{"compound": "LaCu4Al2", "space_group": "I4/mmm, tetragonal", "method": "ML-r²SCAN", "interband contribution to ε_2 at 1 eV": 32.2}
{"compound": "Cu4ZnSc3", "space_group": "Pmma, orthorhombic", "method": "ML-r²SCAN", "interband contribution to ε_2 at 1 eV": 30.7}
{"compound": "ZnCu6Ge2BiPb2", "space_group": "R3, rhombohedral", "method": "ML-r²SCAN", "interband contribution to ε_2 at 1 eV": 54.7}
{"compound": "Hf3AlZn2", "space_group": "Immm, orthorhombic", "method": "ML-r²SCAN", "interband contribution to ε_2 at 1 eV": 28.8}